Rough figures, taken from calculations and perturbed at random

| crystal | case | method | remark | pairing energy for neutral pair from neutral constituents (isolated defects minus complex) [eV] |
|---|---|---|---|---|
| CdTe | arsenic on the tellurium site complexed with arsenic on the tellurium site | approximate HSE06 | the host may rearrange around As_Te–As_Te(0) | 0.26 |